Machine-learning estimates, not calculations

At the ML-estimated r2SCAN+rVV10 level, a Ce(001)/Si₂N₂O(010) stack (remark: this method failed its lab check) shows a work of separation of 2.68 J/m². At the ML-estimated r2SCAN+rVV10 level, Fm-3m HfC(100) on Pna21 CdP2(100) (remark: this method failed a lab check: work of separation) shows a work of separation of 0.95 J/m². At the ML-estimated r2SCAN+rVV10 level, Im-3m W(100) on Fm-3m ScN(100) (remark: this method failed a lab check: work of separation) shows a work of separation of 5.06 J/m². At the ML-estimated r2SCAN+rVV10 level, a hexagonal Co(0001)/monoclinic TiO(201) stack shows a work of separation of 3.34 J/m². According to ML-estimated r2SCAN+rVV10, a cubic GaAs(110)/orthorhombic KNbO₃(010) stack has a work of separation of 0.96 J/m². At the ML-estimated r2SCAN+rVV10 level, a cubic ScNiSb(110)/fluorite CaF₂(110) stack shows a work of separation of 0.81 J/m². According to ML-estimated r2SCAN+rVV10, a rhombohedral NaErS₂(101̄4)/cubic CsPbCl₃(110) stack has a work of separation of 0.44 J/m². At the ML-estimated r2SCAN+rVV10 level, a tetragonal TaO₂(110)/hexagonal Re(0001) stack shows a work of separation of 2.31 J/m². At the ML-estimated r2SCAN+rVV10 level, Fm-3m Ir(110) on P-4m2 AlInAs2(100) [zincblende (110)] (remark: this method failed a lab check: work of separation) shows a work of separation of 3.49 J/m². According to ML-estimated r2SCAN+rVV10, an orthorhombic ScAlO₃(110)/trigonal BeF₂(101̄0) stack has a work of separation of 2.04 J/m². At the ML-estimated r2SCAN+rVV10 level, a cubic BaZrO₃(100)/β-KBiS₂(101̄4) stack shows a work of separation of 1.28 J/m². According to ML-estimated r2SCAN+rVV10, a cubic Mo₃Ga(110)/monoclinic Nb₂O₅(111) stack (remark: this method failed a lab check: work of separation) has a work of separation of 2.52 J/m².